Task: estimate the ML-r2SCAN+rVV10 result for B<sub>2</sub>O<sub>3</sub>/BaO/Bi<sub>2</sub>O<sub>3</sub>-doped SiO<sub>2</sub> glass (13.4 mol% B<sub>2</sub>O<sub>3</sub>, 7 mol% BaO and 2.9 mol% Bi<sub>2</sub>O<sub>3</sub>) (remark: a learned potential made the glass).
Answer: density (d) 2.71 g cm⁻³

Task: estimate the ML-r2SCAN+rVV10 result for Ge<sub>13</sub>S<sub>13</sub>Se<sub>60</sub>Te<sub>14</sub> glass (remark: a learned potential made the glass).
Answer: density (d) 4.22 g cm⁻³

Task: estimate the ML-r2SCAN+rVV10 result for As<sub>29</sub>Ge<sub>24</sub>Sn<sub>47</sub> glass (remark: a learned potential made the glass).
Answer: density (d) 5.91 g cm⁻³

Q: What does ML-r2SCAN+rVV10 give for Y<sub>2</sub>O<sub>3</sub>-CaO-GeO<sub>2</sub> glass (38.8 mol% CaO and 11.9 mol% GeO<sub>2</sub>, balance Y<sub>2</sub>O<sub>3</sub>) (remark: a learned potential made the glass)?
A: The density (d) is 4.56 g cm⁻³.

Q: What does ML-r2SCAN+rVV10 give for amorphous Y93Co7 oxide (remark: a learned potential made the glass)?
A: The density (d) is 5.15 g cm⁻³.

Q: What does ML-r2SCAN+rVV10 give for Te<sub>89</sub>Zn<sub>11</sub> glass (remark: a learned potential made the glass)?
A: The density (d) is 5.68 g cm⁻³.

Q: What does ML-r2SCAN+rVV10 give for amorphous Ta64Cu16Hf10Zr10 oxide (remark: a learned potential made the glass)?
A: The density (d) is 7.54 g cm⁻³.

Task: estimate the ML-DFT (r2SCAN) result for B<sub>28</sub>Cr<sub>16</sub>W<sub>56</sub> glass (remark: a learned potential made the glass).
Answer: density (d) 15.08 g cm⁻³